Estimates, from a fitted model

Columns: ML-estimated volume per atom [Å³]; ML-estimated α_L [10⁻⁶/K]; ML-estimated room-temperature thermal conductivity [W/(m K)]; ML-estimated highest phonon frequency [cm⁻¹]; ML-estimated formation enthalpy per atom [eV/atom]
As5Na6Nb8O35: 13.25 10.5 2.3 1022 -2.33
Ag3Ir2NaS6: 18.81 12.7 0.9 365 -0.42
I2N4O12Zn: 14.45 29.0 1.2 1450 -0.40
NaH3C3N3BrO3: 12.65 27.6 1.5 3359 -0.75
Dy4AlAsS9: 21.2 11.7 0.9 450 -1.79
ErNiPb: 20.5 14.3 14 197 -0.52
In0.1Fe3.9CO4: 10.62 10.6 3.1 960 -1.32
Ca9Ce2Ge5O10: 17.96 14.1 2.3 598 -2.57
monoclinic Cl2Ir5MnO13Sm2 (P21/c): 13.85 7.2 3.0 783 -1.70
EuLaO3: 15.61 9.3 3.5 541 -3.62
Nb2SnTe4: 27.4 12.6 1.2 255 -0.54
SrTiPbS4: 23.7 16.4 0.73 416 -1.45
As2O11Te3: 14.36 12.0 2.9 880 -1.25
Ag2Cd2P4Sr3: 23.4 14.4 1.8 264 -0.77
VAlH2S5: 18.20 16.1 2.0 1607 -0.75
C1.8Ge1.2N4: 15.94 10.4 7.9 2183 0.17
AlGe3HNa2O9: 12.90 10.8 2.7 1391 -2.16
F12MgNb2: 14.06 20.5 1.7 766 -3.32
C2/m NaCo0.15Ni0.85O2: 10.08 13.4 5.0 578 -1.47
Dy2MnS4: 23.6 7.8 2.5 331 -1.95
PbSbFeO6: 11.76 5.6 8.0 712 -1.44
hexagonal CsTe3Tl5 (P-62c): 35.9 26.4 0.35 125 -0.46
S5I2N2Cl6: 27.3 32.9 1.0 1175 0.01
Mn3Ag2P4H4O12: 12.02 15.3 1.3 1900 -1.79
tetragonal Ba1.92La0.0012Ce0.04Pr0.0388MgGe2O7 (P-421m): 16.30 9.7 2.0 864 -2.74
Cl6HfK2: 27.8 33.1 1.1 330 -2.27
Ag17Fe54: 13.60 13.5 25 275 0.19
AlCuO5P: 12.03 5.4 4.1 1227 -2.47
B2Ba2ClDyO6: 15.98 13.0 2.0 1386 -3.23
AsLi4NaO6Se2: 13.25 23.7 1.3 840 -1.76
NaNdMo2O8: 13.95 12.2 2.5 909 -2.52
Pbca FePbSO5F: 13.00 12.2 2.1 1243 -1.73